Estimated by a model fitted to DFT

monoclinic HfO2, Be_i defect in the first coordination shell of a single Be atom replacing Hf by ML-predicted HSE06 → neutral complex dissociation energy 8.45 eV
monoclinic ZrO2 [P21/c], nearest-neighbour configuration of an interstitial Mn atom and one Sc atom in place of a host Zr atom by ML-estimated HSE06 → binding energy (positive if they attract) (between neutral defects) 3.4 eV
monoclinic Ga2O3, first-neighbour pair formed by Zn at a site normally held by Ga and As on the O sublattice by estimated HSE06 → fixed-charge binding energy (q = 0) 0.72 eV
4H-SiC [P63mc], Te on C's site next to vanadium (V, which isn't a vacancy) on Si's site by ML-estimated hybrid DFT (HSE06) → binding energy E_b (Te(C)^•• + vanadium(Si)′ → (Te(C)–vanadium(Si))^•, energy released on pairing) 2.02 eV
wurtzite ZnO [P63mc], Fe_i defect with the Zn_i defect as its nearest neighbour by surrogate HSE06 → fixed-charge binding energy (q = +3) -0.73 eV
diamond, single Cd atom replacing C and Mg on the C sublattice on neighbouring sites by ML-estimated HSE06 → fixed-charge binding energy for Cd_C(-1) + Mg_C(-1) → Cd_C–Mg_C(-2) 4.77 eV
zinc-blende ZnTe, Zn_Te-O_i complex by estimated HSE06 → binding energy of the neutral pair 0.62 eV
fluorite CaF2, nearest-neighbour pair of substitutional Ge on the Ca site and a vacancy left by a missing Ca atom by surrogate HSE06 → complex binding energy for total charge +2 0.67 eV
Hf0.5Zr0.5O2 in hafnia's polar orthorhombic form, with Hf and Zr in alternate (001) planes, single Cu atom replacing Zr in the first coordination shell of an interstitial O atom by ML-estimated HSE06 → binding energy (positive if they attract) (Cu_Zr(-3) + O_i(-2) → Cu_Zr–O_i(-5)) -0.13 eV
orthorhombic Si2N2O, Be_Si-S_N complex by ML-HSE06 → binding energy (positive if they attract) (Be_Si(-1) + S_N(+1) → Be_Si–S_N(0)) 1.98 eV
germanium, As on Ge's site next to Ca on Ge's site by ML-HSE06 → binding energy evaluated at the conduction band's bottom 1.12 eV
β-Si3N4, Na at a Si site next to an O_i interstitial by estimated HSE06 → stabilization energy of the pair in Na_Si(-1) + O_i(0) → Na_Si–O_i(-1) 1.65 eV